Estimates for ideal, clean interfaces

We ran ML-estimated r2SCAN+rVV10 on Pm-3m MgPd(111) on P-3m1 CaMg2Sb2(0001) (remark: this method failed a lab check: work of separation) and found that its work of separation is 2.12 J/m².

We ran ML-estimated r2SCAN+rVV10 on P21212 Pd7Se4(100) on P-43m Cu3VS4(100) (remark: this method failed a lab check: work of separation) and found that its work of separation is 1.23 J/m².

We ran ML-estimated r2SCAN+rVV10 on P4/nmm BaHI(001) on P3221 SiO2(01-11) and found that its work of separation is 0.43 J/m².

We ran ML-estimated r2SCAN+rVV10 on a CoPt(001)/Cu15Si4(110) stack and found that its work of separation is 4.13 J/m².